Approximate values: calculated results with some random noise added.

The approximate DFT (r2SCAN) number for the ΔE relative to the closest pair (lowest found, q = -3, d = 4.43 Å) of the C_{O}-Ga_{Hf} complex in ordered Hf₀.₅Zr₀.₅O₂ (Pc, No. 7, ordered mixed crystal) is about 0.91 eV.
At the approximate HSE06 + spin-orbit coupling level, the barrier height for electrons going from the first layer to the second layer for the junction between Al₀.₅₆₂₅Ga₀.₄₃₇₅As₀.₀₆₂₅Sb₀.₉₃₇₅ and Ga₀.₆₈₇₅Al₀.₃₁₂₅Sb, strained to AlAs₀.₀₆₂₅Sb₀.₉₃₇₅ (001) is -0.19 eV.
When the Al_{Zn}-Oᵢ complex in InGaZnO₄ (P2/m, No. 10, ordered mixed crystal) is treated with approximate hybrid DFT (HSE06), the pairing energy (isolated defects minus complex) for neutral pair from neutral constituents is about 0.7 eV.
The short answer is that the approximate r²SCAN+rVV10 with HSE06 band edges barrier height for electrons going from the bottom layer to the top layer for an In2Se3-oct/Sb₂Te₂Se van der Waals heterostructure (remark: unreliable, as it has next to no gap) is about 0.07 eV.
Approximate HSE06 + spin-orbit coupling puts the energy change on segregation from the bulk for As for Si in the film (site 11, with 5 Ti and 2 Si as neighbours) at a contact of amorphous Ti0.50Si0.50 on Si, sample 6 at -0.2 eV.
We report the approximate DFT (r2SCAN) segregation energy at the most favorable site for P solute in Ta at 450 K as -3.14 eV.
Estimated site energy inside Si₀.₇₅Ge₀.₂₅ with respect to that inside Si for N in place of Ge or Si at the interface of Si0.75Ge0.25 on Si(110) (1.19×10¹⁴ per cm²) (remark: another sort of site lies lower; the alloy is an ordered stand-in) (approximate hybrid DFT (HSE06)): -0.3 eV.
When the La_{Hf}-Y_{Hf} complex in m-HfO₂ (remark: the host may rearrange around La_Hf–Y_Hf(0)) is treated with approximate hybrid DFT (HSE06), the metastable ε(0/-) − E_v is 1.57 eV.
In the approximate PBE0 description of the N_{O}-Zn_{Ga} complex in InGaZnO₄ (P2/m, No. 10, ordered mixed crystal) (remark: N_O–Zn_Ga(+3) may not be converged; the host may rearrange around N_O–Zn_Ga(+2)), the ε(3+/2+) − E_v is 1.69 eV.
According to approximate hybrid DFT (HSE06), the ε(2+/+) − E_v for the C_{N}-O_{N} complex in w-AlN equals 0.33 eV.
When arsenic diffusing interstitially in Ge (Fd-3m, No. 227, diamond-cubic, q=+1) is treated with approximate DFT (r2SCAN), the 3D migration barrier is about 0.2 eV.
Note that the approximate r²SCAN with HSE06 band edges p-type SBH for LaSe on 3C-SiC(110) (remark: this method failed its lab check) is 2.2 eV.
